The point defect V(Nb) in Nb2Pt3Se8 [Pbam, #55] was studied in ML-HSE06 (remark: further charges may be stable), where its transition level above valence band (0/-1) equals 0.71 eV.

Within ML-HSE06, the point defect Sc(Si) in GeSi [F-43m, #216] (remark: further charges may be stable) is found to have a transition level above valence band (0/-1) of 0.25 eV.

Within ML-r2SCAN with HSE06 band edges, the point defect In(Al) in aluminum fluoride (AlF3) [Cmcm, #63] (remark: further charges may be stable) is found to have a transition level above valence band (0/-1) of 8.54 eV.

Li vacancy in LiCa2Si3O8(OH) [P-1] was studied in ML-r2SCAN with HSE06 band edges (remark: further charges may be stable), where its transition level above valence band (0/-1) equals 1.86 eV.

Within ML-r2SCAN with HSE06 band edges, the point defect F(Se) in RhPSe [P213, #198] (remark: further charges may be stable) is found to have a transition level above valence band (0/-1) of 1.60 eV.

The point defect V(Al) in LiBeAlO3 [R3m, #160] was studied in ML-HSE06 (remark: further charges may be stable), where its transition level above valence band (0/-1) equals 1.46 eV.

Within ML-r2SCAN+rVV10 with HSE06 band edges, Br on S's site in Li2AcAlS4 [I-42m] (remark: further charges may be stable) is found to have a transition level above valence band (0/-1) of 3.57 eV.

Within ML-r2SCAN+rVV10 with HSE06 band edges, the point defect N(Te) in HgInGaTe4 [P212121, #19] (remark: further charges may be stable) is found to have a transition level above valence band (0/-1) of 0.07 eV.

The point defect V(F) in yttrium fluorosulfide (YSF) [P21/c, #14] was studied in ML-DD-RSH-CAM (remark: further charges may be stable), where its transition level above valence band (0/-1) equals 4.12 eV.

The point defect V(Cs) in CsHgAlTe3 [C2/c, #15] was studied in ML-r2SCAN+rVV10 with HSE06 band edges (remark: further charges may be stable), where its transition level above valence band (0/-1) equals 0.19 eV.

Within ML-r2SCAN with HSE06 band edges, Li on Sr's site in Ba6SrZr(BO3)6 [R-3] (remark: further charges may be stable) is found to have a transition level above valence band (0/-1) of 1.48 eV.

Within ML-HSE06, the point defect C(Te) in La2TeS2 [Immm, #71] (remark: further charges may be stable) is found to have a transition level above valence band (0/-1) of 1.65 eV.

The point defect O(As) in CdInAsS [R3m, #160] was studied in ML-DD-RSH-CAM (remark: further charges may be stable), where its transition level above valence band (0/-1) equals 1.27 eV.

Within ML-r2SCAN with HSE06 band edges, the point defect In(i) in zinc indium sulfide (ZnIn2S4) [I-4, #82] (remark: further charges may be stable) is found to have a transition level above valence band (0/-1) of 2.71 eV.

Within ML-HSE06, the point defect N(Te) in Ag2SnTeS2 [Imm2, #44] (remark: further charges may be stable) is found to have a transition level above valence band (0/-1) of 0.33 eV.

Within ML-HSE06, the point defect Br(S) in ZnGaPS [P3m1, #156] (remark: further charges may be stable) is found to have a transition level above valence band (0/-1) of 2.57 eV.

Within ML-r²SCAN, the point defect Cl(C) in silicon carbide (SiC) [P63mc, #186] (remark: further charges may be stable) is found to have a transition level above valence band (0/-1) of 2.77 eV.

The point defect N(Se) in Y2Ag3BiSe6 [C2/m, #12] was studied in ML-HSE06 (remark: further charges may be stable), where its transition level above valence band (0/-1) equals 0.00 eV.

The point defect S(O) in high-barium disilicate was studied in ML-r2SCAN with HSE06 band edges (remark: further charges may be stable), where its transition level above valence band (0/-1) equals 6.02 eV.

Within ML-HSE06, the point defect Ni(Cd) in Na2CdSiTeS3 [Cm, #8] (remark: further charges may be stable) is found to have a transition level above valence band (0/-1) of 1.50 eV.

Within ML-HSE06, the point defect Sb(Se) in InAlSe3 [C2/m, #12] (remark: further charges may be stable) is found to have a transition level above valence band (0/-1) of 1.03 eV.

Within ML-r2SCAN with HSE06 band edges, the point defect Al(Si) in BaZn2Si2O7 [Cmcm, #63] (remark: further charges may be stable) is found to have a transition level above valence band (0/-1) of 1.67 eV.

Within ML-HSE06, the point defect Al(C) in antifluorite dimagnesium carbide (remark: further charges may be stable) is found to have a transition level above valence band (0/-1) of 1.10 eV.

Hg vacancy in Na6HgTe3 [P4/nmm] was studied in ML-r2SCAN with HSE06 band edges (remark: further charges may be stable), where its transition level above valence band (0/-1) equals 0.75 eV.

Within ML-HSE06, As vacancy in BeGa2SiAs4 [I-42m] (remark: further charges may be stable) is found to have a transition level above valence band (0/-1) of 0.92 eV.

Within ML-HSE06, the point defect Cr(Zn) in Li4Ca2ZnSi2N6 [C2/m, #12] (remark: further charges may be stable) is found to have a transition level above valence band (0/-1) of 4.15 eV.

Within ML-HSE06, the point defect Li(Cd) in Cu2CdGeTe2Se2 [Fmm2, #42] (remark: further charges may be stable) is found to have a transition level above valence band (0/-1) of 0.04 eV.

Within ML-DD-RSH-CAM, the point defect Tm(Mg) in LaMg2MnH8 [P-3m1, #164] (remark: further charges may be stable; 4f levels left out) is found to have a transition level above valence band (0/-1) of 3.22 eV.

Within ML-r2SCAN+rVV10 with HSE06 band edges, Zn vacancy in Sr2ZnGeTe2Se2 [P21/m] (remark: further charges may be stable) is found to have a transition level above valence band (0/-1) of 0.22 eV.

P vacancy in RaP2 [Pna21] was studied in ML-DD-RSH-CAM (remark: further charges may be stable), where its transition level above valence band (0/-1) equals 1.21 eV.

The point defect N(S) in copper cadmium germanium sulfide (Cu2CdGeS4) [Pmn21, #31] was studied in ML-r2SCAN with HSE06 band edges (remark: further charges may be stable), where its transition level above valence band (0/-1) equals 0.54 eV.

Zn-site K in Zn2LaAg5S6 [C2/m] was studied in ML-r2SCAN with HSE06 band edges (remark: further charges may be stable), where its transition level above valence band (0/-1) equals 0.20 eV.